# Learned estimates of DFT results for possibly hypothetical materials (not simulated directly)

At the ML-HSE06 level, Nb on Ti's site in TiO2 (space group Pbcn) (remark: further charges may be stable) shows a transition level above valence band (0/-1) of 4.1 eV.

According to ML-HSE06, Ba(In) in barium indium niobate (space group C2/m) (remark: further charges may be stable) has a transition level above valence band (0/-1) of 0.8 eV.

At the ML-HSE06 level, Cr(Ge) in CoAlGeS4 (space group I-4) (remark: further charges may be stable) shows a transition level above valence band (0/-1) of 1.2 eV.

At the ML-DD-RSH-CAM level, Cr(Y) in yttrium fluoride (space group P6_3/m) (remark: further charges may be stable) shows a transition level above valence band (0/-1) of 7.4 eV.

At the ML-HSE06 level, Ba(Ta) in Ba4Ta2O9 (space group P-3c1) (remark: further charges may be stable) shows a transition level above valence band (0/-1) of 1.4 eV.

According to ML-r2SCAN with HSE06 band edges, Si(N) in SrSiN2 (space group P2_1/c) (remark: further charges may be stable) has a transition level above valence band (0/-1) of 1.9 eV.

At the ML-r2SCAN+rVV10 with HSE06 band edges level, C(Sb) in SrSb2F12 (space group P-1) (remark: further charges may be stable) shows a transition level above valence band (0/-1) of 3.9 eV.

At the ML-HSE06 level, Al(Ge) in SrCa3Ge2 (space group Pmc2_1) (remark: further charges may be stable) shows a transition level above valence band (0/-1) of 0.4 eV.

At the ML-r2SCAN with HSE06 band edges level, Sn(In) in Ag2InAlO4 (space group P-3m1) (remark: further charges may be stable) shows a transition level above valence band (0/-1) of 2.3 eV.

At the ML-r2SCAN with HSE06 band edges level, Te(Cd) in tricadmium silicate (space group P4/nmm) (remark: further charges may be stable) shows a transition level above valence band (0/-1) of 2.7 eV.

At the ML-HSE06 level, Bi(i) in magnesium bismuthide (space group P4_2/nmc) (remark: further charges may be stable) shows a transition level above valence band (0/-1) of 0.6 eV.

At the ML-r2SCAN with HSE06 band edges level, O on Ba's site in BaCu2P2S6 (space group P-1) (remark: further charges may be stable) shows a transition level above valence band (0/-1) of 1.0 eV.